A fitted model's guesses for real and hypothetical materials (not calculations):

| crystal | space group | case | theory | result |
|---|---|---|---|---|
| ZnNiFeGaO5 | P3m1 | at 300 K | ML-r2SCAN+U | lattice thermal conductivity 22 W/(m K) |
| YZr2Co9 | R-3m | - | ML-r²SCAN | density 8.1 g/cm³ |